Q: What does ML-r2SCAN give for an amorphous SiO₂–HfO₂ dielectric stack incorporating a layer of Ho–Tc–O with cation fractions of 75% Ho and 25% Tc (remark: a learned potential made the glass; this method failed a lab check; the HfO2 is largely crystalline)?
A: The ΔVT is -0.303 V.